Estimated by a model fitted to DFT

We ran ML-r2SCAN+rVV10 on Pm-3m VRh3(110) on Fd-3m Si(110) (remark: this method failed a lab check: work of separation) and found that its work of interfacial separation is 5.23 J/m2.